# Neural-network predictions for materials that may not exist (not calculations)

amorphous Si80Y20 oxynitride with 40% N / an ML model of a learned potential / density 3.23 g/cm³
Y10Al4Ge11 (C2/m, monoclinic) / ML-DFT-r2SCAN / plasma frequency 2.34 eV
Zr3Sn2S10 (Fddd, orthorhombic), neutral S vacancy (V_S), S-rich / ML-r²SCAN+rVV10 / defect formation energy 1.46 eV
Ca2WO5 (P21/c, monoclinic) / ML-r²SCAN+rVV10 / mean electron mass 2.23 electron masses
Y4TiF16 (P21), (010) surface, from the bulk band edges / ML-DFT-HSE06 / ionization potential 11.44 eV
BaMg8Hg15Zn8S32 (I-4, tetragonal), (100) facet / ML-DFT-r2SCAN / surface energy 0.45 J/m²
amorphous Ge–Si–Te–S (6 at.% Ge, 7 at.% Si, 61 at.% Te and 26 at.% S) / an ML model of a learned potential / density 4.59 g/cm³
amorphous In52Mg37Y11 oxide / ML-r²SCAN+rVV10 (remark: a learned potential made the glass) / density 5.56 g/cm³
Pt4Zn3Ga (Pmmm, orthorhombic) / ML-DFT-r2SCAN / energy of formation -0.62 eV per atom
amorphous SiO2/HfO2 with an oxide layer of 50% B and 50% W / ML-DFT-r2SCAN (remark: a learned potential made the glass; this method failed a lab check; the HfO2 is largely crystalline) / threshold shift -0.211 V
crystalline Ta3Zr on amorphous ZrO2 with 7 O/nm² between them / ML-DFT-r2SCAN (remark: a learned potential made the glass; this method failed a lab check) / effective work function 3.70 eV
LaCa3UO6 (R-3c, rhombohedral), (01-12) facet / ML-DFT-r2SCAN / surface energy 0.84 J/m²
RbSrBe2(BO3)2F (P63/m) / ML-DFT-r2SCAN / shear modulus 44.0 GPa
YMgO2 (R-3m, rhombohedral), neutral Mg vacancy (V_Mg), Mg-rich / ML-DFT-r2SCAN / defect formation energy 0.20 eV
amorphous Ni89Al7Si4 oxide / ML-DFT-r2SCAN (remark: a learned potential made the glass) / static dielectric constant 11.6
amorphous As–Sb–Se (35 at.% As, 19 at.% Sb and 46 at.% Se) / ML-r²SCAN with HSE06's shift (remark: a learned potential made the glass; this method failed a lab check) / estimated Tauc gap 1.21 eV